Rough figures, taken from calculations and perturbed at random

| Compound | Space group | System | Functional | Remark | Result |
|---|---|---|---|---|---|
| baddeleyite-type HfO$_2$ | - | complex formed by Ba on the Hf site and Ta on the Hf site | approximate HSE | the host may rearrange around Ba_Hf–Ta_Hf(+1) | (+/−) CTL above the VBM 1.38 eV |
| α-Ge | - | complex formed by interstitial F and interstitial F | approximate HSE | - | (0/2−) CTL above the VBM 0.55 eV |
| wurtzite GaN | P63mc | Be on Ga's site next to interstitial F | approximate HSE | Be_Ga–F_i(+1) can rearrange into a lower defect; Be_Ga–F_i can rearrange into a lower defect | (+/0) CTL above the VBM 0.13 eV |
| HfZrO4 | Pc | La on Hf's site, an ordered alloy | approximate HSE | the host may rearrange around La_Hf(+1) | (+/0) CTL above the VBM 0.92 eV |
| MgO | Fm-3m | F on O's site | approximate HSE | at or just beyond a band edge in HSE06 | (+/−) CTL above the VBM 7.13 eV |
| cubic diamond (C) | - | complex formed by Ge on a lattice site and Si on a lattice site | approximate HSE | - | (+/0) CTL above the VBM 0.55 eV |
| diamond cubic Si | Fd-3m | vacancy of Si next to interstitial Li | approximate HSE | the atom fills the vacancy | (0/−) CTL above the VBM 1.13 eV |
| low quartz (SiO$_2$) | - | complex formed by Hf on the Si site and S on the O site | approximate HSE | Hf_Si–S_O(+3) may not be converged; the host may rearrange around Hf_Si–S_O(+2) | (3+/2+) CTL above the VBM 1.42 eV |
| 4H-SiC | P63mc | vanadium (V, which isn't a vacancy) on Si's site next to interstitial C | approximate HSE | - | (+/0) CTL above the VBM 1.23 eV |
| alpha-Al$_2$O$_3$ | - | complex formed by Ga on the Al site and a missing O atom | approximate HSE | - | (−/2−) CTL above the VBM 7.33 eV |
| wurtzite ZnO | - | complex formed by a missing Zn atom and interstitial H | approximate HSE | - | (+/0) CTL above the VBM 0.47 eV |
| ZnGaInO$_4$ | P2/m | complex formed by a missing In atom and a missing O atom, ordered alloy structure | approximate HSE | - | (0/−) CTL above the VBM 1.52 eV |